Estimates for ideal, clean interfaces

formula	functional	work of interfacial separation [J/m²]
YGa2(10-11) [P6/mmm] deposited on NbAs(103) [I4_1md]	estimated r2SCAN+rVV10	1.82
Fd-3m TiW(110) [bcc (110)] on P4/mmm TaRu(111)	estimated r2SCAN+rVV10	4.96